Machine-learning estimates, not calculations

formula & system & functional & association energy (isolated defects minus complex) for Ga$_{\mathrm{Si}}$ (q = -1) + In$_{\mathrm{Si}}$ (q = -1) ⇌ (Ga$_{\mathrm{Si}}$–In$_{\mathrm{Si}}$) (q = -2) [eV] \\
\hline
4H-SiC & gallium atom occupying a silicon lattice site adjacent to an indium atom occupying a silicon lattice site & surrogate HSE06 & -0.53 \\